Formula, Space group, Functional, Estimated band gap [eV]
RbPd2O3, R-3m, ML-HSE06, 2.21
CuAlBr3Cl, "P1, No. 1", ML-HSE06, 4.18